## Rh2AgSi (Fm-3m)
ML-DFT-r2SCAN results
bare conduction-electron plasma energy Ep: 5.44 eV

## Ti2Ag5 intermetallic (Ibam, #72)
ML-DFT-r2SCAN results
bare conduction-electron plasma energy Ep: 3.16 eV

## MoRuZnNi intermetallic (P4mm, #99)
ML-DFT-r2SCAN results
bare conduction-electron plasma energy Ep: 4.30 eV

## MoNi2Ir intermetallic (Pnma, #62)
ML-DFT-r2SCAN results
bare conduction-electron plasma energy Ep: 3.13 eV

## Mg6CuGa intermetallic (Amm2, #38)
ML-DFT-r2SCAN results
bare conduction-electron plasma energy Ep: 5.98 eV

## Y3Rh9Si2Sb3 (P-62m, #189)
ML-DFT-r2SCAN results
bare conduction-electron plasma energy Ep: 3.30 eV

## strontium iron gallium hydride SrFe2GaH8 (I-4, #82)
ML-DFT-r2SCAN results
bare conduction-electron plasma energy Ep: 1.14 eV

## BaCu2Sn2 intermetallic (P4/nmm, #129)
ML-DFT-r2SCAN results
bare conduction-electron plasma energy Ep: 5.01 eV

## Sc2Co3Pd intermetallic (P63/mmc, #194)
ML-DFT-r2SCAN results
bare conduction-electron plasma energy Ep: 3.10 eV

## scandium magnesium phosphide ScMg4P5 (I4/mmm, #139)
ML-DFT-r2SCAN results
bare conduction-electron plasma energy Ep: 4.71 eV

## La6S5F (R-3)
ML-DFT-r2SCAN results
bare conduction-electron plasma energy Ep: 3.70 eV

## Ba2YCuGe9 (P4/mmm)
ML-DFT-r2SCAN results
bare conduction-electron plasma energy Ep: 4.56 eV

## InNi8Se4S (P4/mmm)
ML-DFT-r2SCAN results
bare conduction-electron plasma energy Ep: 2.69 eV

## LaTaGa intermetallic (P4/nmm, #129)
ML-DFT-r2SCAN results
bare conduction-electron plasma energy Ep: 3.46 eV

## Zn3Al (I4/mmm)
ML-DFT-r2SCAN results
bare conduction-electron plasma energy Ep: 10.28 eV

## Al5Ge2Bi (Pbam)
ML-DFT-r2SCAN results
bare conduction-electron plasma energy Ep: 5.80 eV

## tantalum aluminum silicide Ta2Al3Si2 (C2/m, #12)
ML-DFT-r2SCAN results
bare conduction-electron plasma energy Ep: 4.03 eV

## MnNiPtCu intermetallic (F-43m, #216)
ML-DFT-r2SCAN results
bare conduction-electron plasma energy Ep: 4.98 eV

## barium palladium aluminum phosphide Ba2Pd6AlP (R-3m, #166)
ML-DFT-r2SCAN results
bare conduction-electron plasma energy Ep: 1.03 eV

## gold zirconium telluride AuZr4Te8 (F-43m, #216)
ML-DFT-r2SCAN results
bare conduction-electron plasma energy Ep: 2.02 eV

## Ti4Zr3Au (P4/mmm)
ML-DFT-r2SCAN results
bare conduction-electron plasma energy Ep: 2.82 eV

## titanium iridium germanide TiIr4Ge6 (I-42m, #121)
ML-DFT-r2SCAN results
bare conduction-electron plasma energy Ep: 2.81 eV

## Ca3CuGa3Sn2 intermetallic (P-62m, #189)
ML-DFT-r2SCAN results
bare conduction-electron plasma energy Ep: 3.57 eV

## Sr3Ca2Rh2 intermetallic (C2/m, #12)
ML-DFT-r2SCAN results
bare conduction-electron plasma energy Ep: 2.77 eV

## PrW2 intermetallic (P63/mmc, #194)
ML-DFT-r2SCAN results
bare conduction-electron plasma energy Ep: 3.79 eV

## Hf6Ti3CoBi2W (Cmm2)
ML-DFT-r2SCAN results
bare conduction-electron plasma energy Ep: 2.25 eV

## aluminum palladium germanide AlPd7Ge2 (I4/mmm, #139)
ML-DFT-r2SCAN results
bare conduction-electron plasma energy Ep: 4.56 eV

## Ba13Mg2TaSnIr2 (P4/mmm)
ML-DFT-r2SCAN results
bare conduction-electron plasma energy Ep: 1.46 eV

## LaIrAl11 (C2/m)
ML-DFT-r2SCAN results
bare conduction-electron plasma energy Ep: 5.42 eV

## lanthanum copper phosphide LaCu2P2 (P4/nmm, #129)
ML-DFT-r2SCAN results
bare conduction-electron plasma energy Ep: 4.20 eV

## titanium vanadium sulfide TiVS2 (Pmma, #51)
ML-DFT-r2SCAN results
bare conduction-electron plasma energy Ep: 1.86 eV

## Zr6Ag5Sb4As (Immm)
ML-DFT-r2SCAN results
bare conduction-electron plasma energy Ep: 2.43 eV